ML-r2SCAN+U and HSE06 predicts that Ti2Hf2O7 (#1) has a magnitude of d_h of 2.7 pC/N. ML-r2SCAN shifted to the HSE06 gap predicts that AsCuHfS4 (#74) has a refractive index at 589 nm of 4.1.